Estimates from a network trained on simulations for real and hypothetical materials:

BaCaTiO4 (P21/c) | ML-r²SCAN | predicted energy gap 4.68 eV
KCu2NbS4 (Ama2) | ML-r²SCAN | hole mass 1.74 m_e
Zr3GeC2 (P63/mmc), (10-10) surface | ML-r²SCAN | meta-GGA (r2SCAN) adsorption energy for *F -2.22 eV
RbSc(SeO3)2 (P63mc) | ML-r²SCAN | static k value 8.7